Surrogate-model predictions

| crystal | functional | ideal work of separation [J/m2] |
|---|---|---|
| CoSn₂(101) [I4/mcm]/Pd₃Te₂(021) [Cmcm] stack | ML-predicted r²SCAN+rVV10 | 1.92 |